Hf₃Ru₂Au in P4/mmm, #123 was studied in ML-r2SCAN meta-GGA, where its formation energy equals -0.71 eV atom⁻¹.

Within ML-r2SCAN+D3, non-crystalline Ge₀.₅₄Se₀.₃Te₀.₁₆ (remark: a learned potential made the glass) is found to have a predicted Eg excluding tail states of 1.21 eV.

A vanadium substitutional on germanium in GeSi₃O₈ in P3₂21, #154 was studied in ML-r2SCAN with HSE06 band edges (remark: further charges may be stable), where its (+1/0) defect level above the top of the valence band equals 3.26 eV.

C₁₃H₁₂ClNO₃S in P1̄, #2 was studied in ML-r2SCAN meta-GGA, where its bulk modulus equals 11.0 GPa.

Within ML-r2SCAN+D3, amorphous Si28Ga12Te31Se29 (remark: a learned potential made the glass) is found to have a predicted Eg excluding tail states of 1.65 eV.

YTe on ZnS(110) was studied in ML-r2SCAN meta-GGA, where its areal energy density of the interface equals -0.94 J m⁻².

MgCrIrS₄ in Iba2, #45 was studied in ML-r2SCAN meta-GGA, where its formation energy equals -0.98 eV atom⁻¹.

Within ML-r2SCAN meta-GGA, a-Fe₀.₄B₀.₃₇Co₀.₂₃ (remark: a learned potential made the glass) is found to have a material density of 7.29 g cm⁻³.

the Ga₀.₉₃₇₅Al₀.₀₆₂₅As/Ga₀.₈₇₅Al₀.₁₂₅P interface grown on AlP(001) was studied in ML-HSE06 + spin-orbit coupling (remark: this method failed a lab check), where its conduction-band edge of Al₀.₁₂₅Ga₀.₈₇₅P above that of Al₀.₀₆₂₅Ga₀.₉₃₇₅As equals -0.04 eV.

an amorphous SiO₂/HfO₂ stack with an oxide layer whose cations are 75% tungsten and 25% boron was studied in ML-r2SCAN meta-GGA (remark: a learned potential made the glass; this method failed a lab check; the HfO2 is largely crystalline), where its gate threshold voltage shift equals -0.209 V.

Ba2Ni2Pt in Immm was studied in ML-r2SCAN meta-GGA, where its intraband plasma frequency equals 2.63 eV.

HfSnP₂O₉ in P2₁, #4 was studied in ML-HSE06 hybrid DFT, where its predicted bandgap energy equals 5.86 eV.

non-crystalline Al₀.₄₂Si₀.₃₃Ti₀.₁₇Ge₀.₀₈O₁.₇₉ was studied in ML-r2SCAN with HSE06's shift (remark: a learned potential made the glass; this method failed a lab check), where its predicted optical gap E_opt from Tauc extrapolation equals 4.51 eV.

the Cd₀.₆₈₇₅Zn₀.₃₁₂₅Se/Al₀.₂₅In₀.₇₅P interface grown on GaSb(001) was studied in ML-HSE06 + spin-orbit coupling (remark: this method failed a lab check), where its valence-band edge of Zn₀.₃₁₂₅Cd₀.₆₈₇₅Se above that of In₀.₇₅Al₀.₂₅P equals -0.41 eV.

non-crystalline Ta₀.₆₅Mg₀.₃₅O₁.₉₈ was studied in ML-r2SCAN meta-GGA (remark: a learned potential made the glass), where its εs equals 16.2.

Within ML-r2SCAN with HSE06 band edges, interstitial O in NaNbO3 in Cmc21 (remark: further charges may be stable) is found to have a (+1/0) defect level above the top of the valence band of 1.62 eV.

Within ML-r2SCAN with HSE06's shift, non-crystalline Se₀.₅₇P₀.₂₂Ge₀.₁₆S₀.₀₅ (remark: a learned potential made the glass; this method failed a lab check) is found to have a predicted optical gap E_opt from Tauc extrapolation of 1.74 eV.

The Hᵢ defect in Na₃SbO₃ in I4̄3m, #217 was studied in ML-DD-RSH-CAM (remark: further charges may be stable), where its (0/-1) defect level above the top of the valence band equals 3.88 eV.

The (132) facet of MgZn₂Se₃ in Imm2, #44 was studied in ML-r2SCAN meta-GGA, where its surface energy σ equals 0.46 J m⁻².

Within ML-r2SCAN meta-GGA, Ta4GeSn2Te in P-6m2 is found to have an intraband plasma frequency of 3.28 eV.

Within ML-r2SCAN with HSE06 band edges, the Li_{Mg} defect in Li₂MgSi in P4̄3m, #215 (remark: further charges may be stable) is found to have a (0/-1) defect level above the top of the valence band of 0.02 eV.

Within ML-GW (G₀W₀@HSE06), LiZnCdSnTe₄ in I4̄, #82 is found to have a predicted bandgap energy of 0.74 eV.

Within ML-r2SCAN+rVV10 with HSE06 band edges, Cr vacancy in CuCrP2S6 in P63mc (remark: further charges may be stable) is found to have a (0/-1) defect level above the top of the valence band of 0.77 eV.

amorphous Zr0.6Dy0.4O1.8 on 4H-SiC was studied in ML-r2SCAN with hybrid band edges (remark: a learned potential made the glass; this method failed a lab check; 4f levels left out), where its conduction-band edge of Zr₀.₆Dy₀.₄O₁.₈ above that of 4H-SiC equals 0.27 eV.

CaGaAuSb₂ in I4̄m2, #119 was studied in ML-r2SCAN meta-GGA, where its formation energy equals -0.43 eV atom⁻¹.

CaTePb2S3O3 in Fmmm was studied in ML-r2SCAN meta-GGA, where its predicted bandgap energy equals 1.13 eV.

Within ML-r2SCAN+rVV10 with HSE06 band edges, the Ca₂N–monolayer SnO interface (remark: this method failed a lab check) is found to have an electron barrier height of 1.60 eV.

Hf₁₁Rh₄B₂₅ in P3̄m1, #164 was studied in ML-r2SCAN meta-GGA, where its shear modulus equals 191 GPa.

BaSi₆ on CdZnTe₂(001) was studied in ML-r2SCAN meta-GGA, where its areal energy density of the interface equals -0.95 J m⁻².

Ba2SrZn in I-43m was studied in ML-r2SCAN meta-GGA, where its bulk resistivity at room temperature equals 88 uOhm cm.

The (010) facet of Cd₂OS in Cm, #8 (from the bulk band edges) was studied in ML-r2SCAN+rVV10, where its ionization energy equals 6.15 eV.

Within ML-r2SCAN with hybrid band edges, a Zr₀.₆La₀.₄O₁.₈/monolayer WSe₂ gate stack (remark: a learned potential made the glass; this method failed a lab check) is found to have a conduction-band edge of Zr₀.₆La₀.₄O₁.₈ above that of WSe₂ of 2.26 eV.